Values estimated by a neural network (not simulated directly):

Calculations on Rb₄AgSn₈TeI₃Cl₁₆ (space group P1, no. 1) with ML-HSEsol yield a high-frequency dielectric constant of 4.23.

Calculations on Ba2OS (space group Cm) with ML-r2SCAN+rVV10 yield a predicted electronic band gap of 2.54 eV.

With ML-r2SCAN meta-GGA, we obtain for KSnP (space group P63mc) a formation energy of -0.45 eV per atom.

Calculations on Hf₂WN₄ (space group P6₃/m, no. 176) with ML-HSE06 hybrid DFT yield a predicted electronic band gap of 0.47 eV.

Calculations on the (201) surface of K₂MgHfTe₄ (space group P2/m, no. 10) (from the bulk band edges) with ML-HSE06 hybrid DFT yield an ionization potential of 4.46 eV.

Calculations on the (110) surface of SrRh₄Bi₁₂ (space group Im3̄, no. 204) with ML-r2SCAN+rVV10 yield a specific surface energy of 0.83 J m-2.

With ML-r2SCAN+rVV10, we obtain for NaNiSe₂ (space group R3̄m, no. 166) a formation energy of -0.64 eV per atom.

With ML-r2SCAN+rVV10, we obtain for MgBeSn₂As₄ (space group I4̄, no. 82) (calculated at 300 K) a lattice contribution to thermal conductivity in the isotopically pure limit of 16.3 W m⁻¹ K⁻¹.

With ML-r2SCAN meta-GGA, we obtain for NaLi2ScBi2S6 (space group C2/m) (remark: without LO-TO splitting) a maximum zone-center phonon frequency (no LO-TO splitting) of 327 cm-1.

Calculations on Cs₄BeH₆ (space group Cm, no. 8) with ML-r2SCAN+rVV10 yield a compression modulus of 13.1 GPa.

With ML-r2SCAN+rVV10, we obtain for Mg₃ZnIn₈Po₁₆ (space group P1, no. 1) a formation energy of -0.38 eV per atom.

With ML-r2SCAN meta-GGA, we obtain for SiO₂/HfO₂ (amorphous, oxide dipole layer with Ce/La = 50/50, Ce + La dose: 3.6×10¹⁴ atoms/cm²) (remark: a learned potential made the glass; this method failed a lab check; the HfO2 is largely crystalline) a threshold voltage shift ΔVth of -0.541 V.